# Machine-learning estimates for materials that may not exist

Formula & Space group & Method & Result \\
\hline
monoclinic Ag$_3$Zr$_4$ & C2/m & ML-r2SCAN, quasi-harmonic to first order & mean linear thermal expansion at 300 K by r2SCAN 10.7 10⁻⁶/K \\
rhombohedral ordered Sn$_{0.75}$Ge$_{0.25}$Te & R3m & ML-r2SCAN+rVV10 & mean linear thermal expansion at 300 K 14.4 ppm/K \\
cubic In$_2$Sc$_2$N$_3$ & F$\bar{4}$3m & ML-r2SCAN, quasi-harmonic to first order & mean linear thermal expansion at 300 K by r2SCAN 9.6 10⁻⁶/K \\
monoclinic Pt$_6$In$_2$AlEr$_4$La$_2$Sr$_{12}$ & P2/m & ML-r2SCAN & mean linear thermal expansion at 300 K 13.2 ppm/K \\
hexagonal Cr$_3$InSe$_3$ & P6$_3$/m & ML-r2SCAN+rVV10, quasi-harmonic to first order & mean linear thermal expansion at 300 K by r2SCAN 21.1 10⁻⁶/K \\
tetragonal RuCa$_2$O$_4$ & I4/mmm & ML-r2SCAN+rVV10, quasi-harmonic to first order & mean linear thermal expansion at 300 K by r2SCAN 9.0 10⁻⁶/K \\
orthorhombic AgCaGe$_2$ & Pnma & ML-r2SCAN, quasi-harmonic to first order & mean linear thermal expansion at 300 K by r2SCAN 17.9 10⁻⁶/K \\
tetragonal Pt$_9$SnFe$_2$In$_2$Ta$_6$ & P4/mmm & ML-r2SCAN, quasi-harmonic to first order & mean linear thermal expansion at 300 K by r2SCAN 8.6 10⁻⁶/K \\
Ba3CaAl8Se16 & P-4m2 & ML-r2SCAN, quasi-harmonic to first order & mean linear thermal expansion at 300 K by r2SCAN 10.2 10⁻⁶/K \\
monoclinic HgSiO$_3$ & C2/c & ML-r2SCAN & mean linear thermal expansion at 300 K 10.4 ppm/K \\
Na12Bi3N & Fm-3 & ML-r2SCAN+rVV10, quasi-harmonic to first order & mean linear thermal expansion at 300 K by r2SCAN 36.0 10⁻⁶/K \\
WIr2 & P63/mmc & ML-r2SCAN & mean linear thermal expansion at 300 K 5.7 ppm/K \\
hexagonal HgCsPS$_4$ & P$\bar{6}$ & ML-r2SCAN, quasi-harmonic to first order & mean linear thermal expansion at 300 K by r2SCAN 25.5 10⁻⁶/K \\
hexagonal Bi$_2$VSbO$_8$ & P6$_3$ & ML-r2SCAN, quasi-harmonic to first order & mean linear thermal expansion at 300 K by r2SCAN 9.9 10⁻⁶/K \\
PtCoS2 & P3m1 & ML-r2SCAN, quasi-harmonic to first order & mean linear thermal expansion at 300 K by r2SCAN 7.4 10⁻⁶/K \\
cubic Al$_{31}$SrAs$_{32}$ & P$\bar{4}$3m & ML-r2SCAN, quasi-harmonic to first order & mean linear thermal expansion at 300 K by r2SCAN 5.0 10⁻⁶/K \\
hexagonal GaMo$_2$N & P6$_3$/mmc & ML-r2SCAN, quasi-harmonic to first order & mean linear thermal expansion at 300 K by r2SCAN 8.7 10⁻⁶/K \\
triclinic SiSn$_2$GePt$_2$O$_{12}$ & P$\bar{1}$ & ML-r2SCAN, quasi-harmonic to first order & mean linear thermal expansion at 300 K by r2SCAN 4.4 10⁻⁶/K \\
HoCo2Si4B & R-3m, no. 166 & ML-r2SCAN & mean linear thermal expansion at 300 K 8.2 ppm/K \\
rhombohedral Ti$_2$HfC$_2$ & R$\bar{3}$m & ML-r2SCAN, quasi-harmonic to first order & mean linear thermal expansion at 300 K by r2SCAN 5.5 10⁻⁶/K \\
monoclinic Ta$_2$Ca$_3$SrN$_6$ & C2/c & ML-r2SCAN & mean linear thermal expansion at 300 K 9.2 ppm/K \\
hexagonal Au$_3$Pd$_4$Ag$_8$In$_3$ & P6$_4$22 & ML-r2SCAN, quasi-harmonic to first order & mean linear thermal expansion at 300 K by r2SCAN 17.6 10⁻⁶/K \\
tetragonal Cu$_5$Co$_6$Nb$_6$La$_9$N$_9$ & P4 & ML-r2SCAN+rVV10, quasi-harmonic to first order & mean linear thermal expansion at 300 K by r2SCAN 7.7 10⁻⁶/K \\
Sc8Co7Ni & P4/mmm & ML-r2SCAN, quasi-harmonic to first order & mean linear thermal expansion at 300 K by r2SCAN 10.9 10⁻⁶/K \\